Every entry in this file is a machine-learned estimate of what the listed functional would return, not a calculated or measured result. Some random noise has been added.

ML-predicted HSE06 | a Bi–Ag defect pair (Bi_Si–Agᵢ) in diamond cubic silicon (#227) | binding energy of the complex for neutral pair from neutral constituents (energy released on pairing) | about 0.1 eV
Here the binding energy (positive if they attract) (between neutral defects) for a defect pair of As replacing Sb and Ni replacing Ga (As_{Sb}–Ni_{Ga}) in gallium antimonide (GaSb) is given by ML-predicted HSE06 as about 0.1 eV.
In ML-predicted HSE06, the trapping energy (energy released when the neutral cluster binds one more neutral interstitial) associated with the F interstitial attached to a monovacancy with one Se substituted in its first shell in diamond cubic Si (Fd-3m) is about 2.80 eV.
Turning to the Cl interstitial at the Si(110) face beneath a layer of Ca$_{5}$Ge$_{3}$ (remark: an idealized interface), the ML-predicted r2SCAN interfacial segregation energy (energy at the preferred interface site, taking the semiconductor interior as zero) amounts to -7.2 eV.
For the Sr-Ti pair (Sr_Hf–Ti_Si) in hafnium silicate (HfSiO4) (I41/amd), ML-predicted HSE06 gives the binding energy (positive if they attract) (between neutral defects) as 0.54 eV.
We consider the Au(111)/VSi$_{2}$(0001) (C40 structure) interface after the addition of 1.3e15 atoms/cm² of B (remark: this method has passed no lab check, and failed one on pairs that react), for which the ML-predicted r²SCAN+rVV10 work of separation (relaxed separated slabs minus the joined interface, per unit area, with the impurity on its preferred side) is about 1.9 J/m^2.
The ML-predicted r2SCAN prediction for the segregation energy of Ga substituting for Ge at the interface of Y$_{3}$Si$_{5}$ on Ge(111) (remark: an idealized interface) is -0.25 eV.
